| Compound | Space group | Case | Functional | Remark | Result |
|---|---|---|---|---|---|
| Sr3HfZr3Nb4O24 | Pmn21 | - | ML-r2SCAN meta-GGA | - | hole eff. mass 6.0 m0 |
| orthorhombic BaPdPtGa$_{3}$ | Cmm2 | - | ML-r2SCAN meta-GGA | - | formation enthalpy -0.73 eV per atom |
| amorphous Zn40Ge34Mg18Sn8 oxide | - | - | ML-r2SCAN+rVV10 | a learned potential made the glass | tensile modulus 93 GPa |
| orthorhombic CuIn$_{2}$S$_{3}$Cl | Pmna | - | ML-r2SCAN0 | - | optical dielectric constant 5.60 |
| TiPt8 on AlGaN2(000-1) | - | - | ML-r2SCAN with HSE06 band edges | this method failed a lab check | n-SBH 1.89 eV |
| Pnnm NiSb2(010) on Fd-3m Ge(111) | - | - | ML-r2SCAN+rVV10 with HSE06 band edges | this method failed a lab check | n-SBH 0.70 eV |
| tetragonal Ca$_{2}$OsO$_{6}$ | P4$_{2}$/mnm | - | ML-r2SCAN meta-GGA | - | modulus of elasticity in shear 43.6 GPa |
| melt-quenched amorphous (TeO$_{2}$)$_{0.645}$(GeO$_{2}$)$_{0.161}$(Bi$_{2}$O$_{3}$)$_{0.075}$(SiO$_{2}$)$_{0.118}$ | - | - | ML-r2SCAN+rVV10 | a learned potential made the glass | tensile modulus 47.9 GPa |
| Ru3Lu on amorphous HfO2 with 2 O/nm² between them | - | - | ML-r2SCAN meta-GGA | a learned potential made the glass; this method failed a lab check | effective work function 4.06 eV |
| monoclinic caesium perchlorate(001) | C2/m | - | ML-r2SCAN meta-GGA | - | surface energy 0.09 J m⁻² |
| melt-quenched amorphous (In$_{2}$O$_{3}$)$_{0.481}$(SnO$_{2}$)$_{0.356}$(GeO$_{2}$)$_{0.163}$ | - | - | ML-r2SCAN+rVV10 | a learned potential made the glass | tensile modulus 109 GPa |
| amorphous Ta16Ge75Te9 | - | - | ML-r2SCAN with HSE06's shift | a learned potential made the glass; this method failed a lab check | estimated band gap energy by the Tauc method 0.91 eV |
| Pd(001)/Nb$_{2}$O$_{5}$(100) interface | - | - | ML-r2SCAN+rVV10 | this method failed a lab check | work of separation 1.17 J m⁻² |
| Ti3Pd5 on AlGaSb2(110) | - | - | ML-r2SCAN meta-GGA | - | interfacial energy per unit area (γ$_{int}$) 0.10 J m⁻² |
| rhombohedral Dy$_{3}$AlO$_{6}$(0001) | R$\bar{3}$ | from the bulk band edges | ML-HSE06 hybrid DFT | 4f levels left out | VBM depth below vacuum 6.21 eV |
| KCaBiF6 | Cmcm | - | ML-r2SCAN meta-GGA | - | conduction-band effective mass 1.43 m0 |
| amorphous P6Se94 | - | - | ML-r2SCAN with HSE06's shift | a learned potential made the glass; this method failed a lab check | estimated band gap energy by the Tauc method 1.48 eV |
| melt-quenched amorphous (GeO$_{2}$)$_{0.76}$(SiO$_{2}$)$_{0.24}$ | - | - | ML-r2SCAN+rVV10 | a learned potential made the glass | tensile modulus 47.9 GPa |
| melt-quenched amorphous Ag$_{29}$Sb$_{34}$Se$_{37}$ | - | - | ML-r2SCAN with HSE06's shift | a learned potential made the glass; this method failed a lab check | estimated band gap energy by the Tauc method 0.59 eV |
| rhombohedral RaPdCl$_{6}$ | R$\bar{3}$m | - | ML-HSEsol | - | estimated energy band gap 1.93 eV |
| K4CdSbP | R3m | Ge on P's site | ML-r2SCAN with HSE06 band edges | further charges may be stable | charge-state transition level (0/−) referenced to the VBM 1.12 eV |
| orthorhombic ScReSi | Pnma | - | ML-r2SCAN meta-GGA | - | r2SCAN plasma frequency 2.47 eV |
| 3C-elemental silver | - | Pd at infinite dilution | ML-r2SCAN meta-GGA | - | heat of solution with respect to the pure elemental solute -0.22 eV |
| melt-quenched amorphous Al$_{3}$As$_{15}$Te$_{53}$Se$_{29}$ | - | - | ML-r2SCAN+D3 | a learned potential made the glass | estimated electronic gap not counting tail states 1.06 eV |
| melt-quenched amorphous B$_{67}$N$_{27}$H$_{6}$ (at.%, 2.924 g/cc) | - | - | ML-r2SCAN+rVV10 | a learned potential made the glass | formation energy per atom -0.30 eV per atom |
| amorphous Al80La20 oxynitride with 17% N | - | - | ML-r2SCAN+rVV10 | a learned potential made the glass | formation energy per atom -2.99 eV per atom |
| tetragonal NaGaTe₂ | I4/mcm | - | ML-r2SCAN and r2SCAN+rVV10 | - | low-frequency dielectric constant 17.1 |
| Y2Nb3NiRu3 | Cmc21 | - | ML-r2SCAN meta-GGA | - | plasma frequency ω$_{p}$ 2.59 eV |
| alpha-triberyllium dinitride(111) | - | - | ML-r2SCAN meta-GGA | - | VBM depth below vacuum 4.66 eV |
| monolayer SnO on Nb(110) | - | - | ML-r2SCAN+rVV10 | - | unrelaxed work of separation W$_{sep}$ 1.57 J m⁻² |
| triclinic Mo$_{2}$OCl$_{8}$ | P1 | - | ML-r2SCAN meta-GGA | - | modulus of elasticity in shear 4.76 GPa |
| As$_{2}$Te$_{3}$(201) (C2/m) on HfO$_{2}$(110) (Fm$\bar{3}$m) | - | - | ML-r2SCAN+rVV10 with HSE06 band edges | - | VBM of As$_{2}$Te$_{3}$ relative to HfO$_{2}$ 1.76 eV |